Approximate values from a learned model (not simulated directly):

Ba5LaZr6 (Immm) by ML-DFT-r2SCAN -> calculated density 5.14 g/cc